Estimates from a network trained on simulations for materials that may not exist:

compound & symmetry & method & result \\
\hline
CuZnF4 & Cmmm & ML-r²SCAN with spin–orbit coupling & SOC-induced valence-band spin splitting 0.00 meV \\
Mn3AlSi2Ni10 & P-4m2 & ML-r2SCAN & quasi-static Q_LSPR (−ε_1/ε_2) at 633 nm 0.13 \\